formula  space group  system  method  remark  result
Zn0.25Cd0.75Se/In0.8125Al0.1875As0.375P0.625 on InP(001)  -  -  ML-HSE06 + SOC  this method failed a lab check  conduction band lineup (In0.8125Al0.1875As0.375P0.625 measured from Zn0.25Cd0.75Se) 0.30 eV
amorphous Al44As42Sr14 oxide  -  -  ML-r2SCAN  a learned potential made the glass  form. energy -2.66 eV atom⁻¹
orthorhombic Ni3B2  Cmc21  -  ML-r2SCAN  -  estimated electronic band gap 0.00 eV
P63/mmc NiAs(10-10)/F-43m GaN(110) interface  -  -  ML-r2SCAN+rVV10 with HSE06 band edges  this method failed a lab check  n-type SBH 0.91 eV
bilayer CrTe2  -  -  ML-r2SCAN+rVV10  this method failed a lab check  ideal work of separation 0.509 J/m^2
LaPt5 contact on c-BN(110)  -  -  ML-r2SCAN with HSE06 band edges  this method failed a lab check  n-type SBH 2.63 eV
amorphous Mg74Ge26 oxide  -  -  ML-r2SCAN+rVV10  a learned potential made the glass  energy of formation from the elements -2.55 eV atom⁻¹
triclinic FeLuCs2Br4Cl4  P-1  -  ML-DD-r2SCANH with spin-orbit coupling  -  estimated electronic band gap 3.93 eV
cubic Bi3Sr4  I-43d  (110)-oriented surface  ML-r2SCAN  -  surface energy per unit area 0.55 J/m^2
YInO3/BaZr0.75Hf0.25O3 on Sr0.5Ca0.5HfO3(001)  -  -  an ML model of a dielectric-dependent hybrid + SOC  this method failed a lab check  valence band lineup (YInO3 measured from BaZr0.75Hf0.25O3) 0.53 eV
In0.3125Ga0.6875As0.75P0.25/In0.0625Al0.4375Ga0.5P0.75Sb0.25 on Ge(110)  -  -  ML-HSE06 + SOC  this method failed a lab check  valence band lineup (In0.3125Ga0.6875As0.75P0.25 measured from In0.0625Al0.4375Ga0.5P0.75Sb0.25) 0.16 eV
hexagonal Mg3Sc2Si3  P63/mcm  (10-10)-oriented surface  ML-r2SCAN  -  vacuum work function 3.49 eV
monoclinic BiBO3 (bismuth orthoborate)  Cc  (010)-oriented surface, from the bulk band edges  ML-HSE06  -  VBM depth below vacuum 7.24 eV
rhombohedral InFeO3  R32  (21-31)-oriented surface, from the bulk band edges  ML-HSE06  -  VBM depth below vacuum 7.51 eV
interface between crystalline Ti3Hf and a-Al2O3, interfacial oxygen 2 nm⁻²  -  -  ML-r2SCAN  a learned potential made the glass  unrelaxed W_sep 3.65 J/m^2
monoclinic Sc2YNdO6  P21/m  -  ML-r2SCAN  -  shear modulus 90 GPa
a-Sm0.9Y0.1O1.5/GaN insulator-semiconductor interface  -  -  ML-r2SCAN with hybrid band edges  a learned potential made the glass; this method failed a lab check; 4f levels left out  ΔEc (Sm0.9Y0.1O1.5 relative to GaN) 1.20 eV
Ti2AlC contact on Ge(110)  -  -  ML-r2SCAN  -  interface energy -0.22 J/m^2
a-Sc0.8Ta0.2O1.24N0.31/GaN insulator-semiconductor interface  -  -  ML-r2SCAN with hybrid band edges  a learned potential made the glass; this method failed a lab check  ΔEc (Sc0.8Ta0.2O1.24N0.31 relative to GaN) 1.23 eV
BeHfO3  R-3  -  ML-r2SCAN  -  high-frequency dielectric constant ε∞ (r2SCAN) 3.95
a-SiO2/a-HfO2 interface with Al–Mo oxide interlayer (cation ratio 50:50)  -  -  ML-r2SCAN  a learned potential made the glass; this method failed a lab check; the HfO2 is largely crystalline  Vth change 0.028 V
La2SnO5  C2/c  (510) surface, from the bulk band edges  ML-HSE06  -  VBM depth below vacuum 6.76 eV
triclinic C8H8N2O4S2  P-1  -  ML-r2SCAN+rVV10  -  CBM effective mass 4.1 m0
FeNbO2F4  P1  -  ML-r2SCAN+U and HSE06  -  optical dielectric constant 3.16
film of P63/mmc ScAl3C3(0001) on C2/c Au2SiO5(20-1)  -  -  ML-r2SCAN+rVV10  this method failed a lab check  work of separation W_sep 3.92 J/m^2
Pb(111) on an AlF3(10−10) substrate  -  -  ML-r2SCAN+rVV10  this method failed a lab check  work of separation W_sep 0.19 J/m^2
amorphous 37.6SrO-17.6Ta2O5-29.4ZrO2-15.3GeO2 (mol%)  -  -  ML-r2SCAN  a learned potential made the glass  static k value 15.6
Ba2Y(CO3)2F3  Pbcn  -  ML-r2SCAN  -  static εr 8.6
monoclinic Cu2Sr2Ba2Te3Se3  P2/m  -  ML-r2SCAN  -  shear modulus 19.4 GPa
CuPd(110) on a V-terminated SrVO3(001) substrate  -  -  ML-r2SCAN+rVV10  this method failed a lab check  work of separation W_sep 1.46 J/m^2
orthorhombic In3ScMg8N4O8  Cmc21  H at an interstitial site, at the defect's most favorable μ limit  ML-r2SCAN with HSE06 band edges  further charges may be stable  formation energy for EF in the middle of the band gap 0.27 eV
rhombohedral Na3Sb5Te3S6  R-3m  -  ML-r2SCAN+D4  without LO-TO splitting  top zone-centre optical mode 274 cm⁻¹